Surrogate-model predictions

compound, method, remark, work of separation [J m⁻²]
FeSi-structured CoSi(110) with a Fe(110) overlayer, ML-predicted r²SCAN+rVV10, "this method has passed no lab check, and failed one on pairs that react", 3.6
ZrN(100)/Zr3GeO8(001) junction, ML-predicted r²SCAN+rVV10, this method failed a lab check: work of separation, 2.3
TiSe(10-10)/Co2AlSi2(11-20) junction, ML-predicted r²SCAN+rVV10, -, 1.7
Zr(10-11)/Na(110) junction, ML-predicted r²SCAN+rVV10, -, 1.2